These calculated values have been blurred a little, so none is exact

HfO2, diffusing H interstitials [+1], monoclinic
functional: approximate HSE06
rate-limiting migration barrier (within the (1 0 0) plane): 0.99 eV

alpha-quartz SiO2 (space group P3221), As on Si's site next to a vacancy of O
functional: approximate HSE06
thermodynamic charge transition level (0/-1) from the valence band: 5.75 eV

wurtzite GaN, complex of substitutional C on the Ga sublattice and F substituting for N
functional: approximate HSE06
binding energy (positive if they attract) (C_Ga(+1) + F_N(0) + e⁻ → C_Ga–F_N(0)): 1.71 eV

4H-SiC, complex of an As_Si substitution and a vacant silicon site
functional: approximate HSE06
remark: As_Si–v_Si can rearrange into a lower defect
thermodynamic -1/-2 level above the valence band: 2.12 eV

diamond cubic Si (space group Fd-3m), first-neighbour pair formed by a single Sn atom replacing Si and the H interstitial
functional: approximate HSE06
association energy for Sn_Si(0) + H_i(+1) → Sn_Si–H_i(+1): 0.11 eV

wurtzite AlN, Ca replacing an Al atom paired with an O atom occupying a N site
functional: approximate HSE06
neutral-state association energy: 5.23 eV

alpha-Al2O3 (space group R-3c), Cl_O substitution paired with Ge substituting for Al
functional: approximate HSE06
defect-pair binding energy for Cl_O(+1) + Ge_Al(+1) → Cl_O–Ge_Al(+2): -0.56 eV

diamond (C), vacancy left by a missing C atom immediately neighbouring Sn on the C sublattice
functional: approximate HSE06
location of ε(+1/0) above the valence band edge: 0.49 eV

monoclinic ZrO2 (space group P21/c), complex of substitutional F on the O sublattice and a F_i interstitial
functional: approximate HSE06
remark: F_O–F_i can rearrange into a lower defect; the host may rearrange around F_i(0); F_i can rearrange into a lower defect
E_B (neutral): 4.85 eV

Hf0.5Zr0.5O2 in hafnia's polar orthorhombic form, with Hf and Zr in alternate (001) planes, C on the O site paired with La replacing a Zr atom
functional: approximate HSE06
location of ε(+1/0) above the valence band edge: 3.34 eV

MoS2 (space group P63/mmc), interstitial Ta diffusion, bulk 2H, charge 0, unpaired electrons: 5
functional: approximate r2SCAN
remark: In r2SCAN a form with the displaced host atom further from the guest, or the host further rearranged, lies up to 0.6 eV below the lowest compact form; If the spin changes on the way, to 1 unpaired electrons, the barrier in r2SCAN could be as low as 1.76 eV; If the spin changes on the way, to 3 unpaired electrons, the barrier in r2SCAN could be as low as 1.78 eV
long-range migration barrier (within the (0 0 1) plane): 2.59 eV

β-Ga2O3, C on O's site next to Ca on Ga's site
functional: approximate HSE06
reaction energy gain for C_O(+1) + Ca_Ga(-1) → C_O–Ca_Ga(0): 0.62 eV